Surrogate-model predictions

| Crystal | Functional | Remark | Work of separation [J m-2] |
|---|---|---|---|
| Y(0001) in contact with Zr-terminated SrZrO3(101) | ML-r²SCAN+rVV10 | this method failed a lab check: a work of adhesion's change between two substrates | 1.7 |
| Pm-3m SrMg(100) on F-43m CdSe(110) | ML-r²SCAN+rVV10 | this method failed a lab check: work of separation | 2 |
| Pm-3n W(110) on I4/mmm Th2N2Te(101) | ML-r²SCAN+rVV10 | this method failed a lab check: work of separation | 2.7 |
| tetragonal NbP(101)/hexagonal Pm(0001) interface | ML-r²SCAN+rVV10 | - | 3.5 |
| orthorhombic VB(111)/hexagonal Co(0001) interface | ML-r²SCAN+rVV10 | - | 5 |
| R3m NiS(11-20) on P63/mmc AuSn(10-11) | ML-r²SCAN+rVV10 | - | 1.1 |
| tetragonal Gd2BiO2(103)/tetragonal NbIr(101) interface | ML-r²SCAN+rVV10 | - | 2.3 |
| trigonal Ta2N(10-10)/trigonal BaMg2Sb2(0001) interface | ML-r²SCAN+rVV10 | this method failed a lab check: work of separation | 2 |